{"formula": "β-Ga₁.₅In₀.₅O₃/β-Al₁.₂₅In₀.₂₅Ga₀.₅O₃ on a (010) β-Al₀.₂₅Ga₁.₇₅O₃ substrate", "xc": "an ML model of a dielectric-dependent hybrid+SOC", "remark": "this method failed a lab check", "conduction band offset Ec(β-Al₁.₂₅In₀.₂₅Ga₀.₅O₃) − Ec(β-In₀.₅Ga₁.₅O₃) [eV]": 1.28}
{"formula": "Bi₂₁Co₂₈Sn₄Sr", "sg": "Cm", "case": "(001)-oriented surface", "xc": "ML-DFT (r2SCAN)", "E_vac − EF [eV]": 3.61}
{"formula": "Cu₃MnO₂", "sg": "I4₁32", "case": "(211)-oriented surface", "xc": "ML-r2SCAN+U", "surface energy per unit area [J/m²]": 0.83}
{"formula": "HfO₂₀Y₁₂", "sg": "P1", "xc": "ML-DFT (r2SCAN)", "estimated band gap [eV]": 4.66}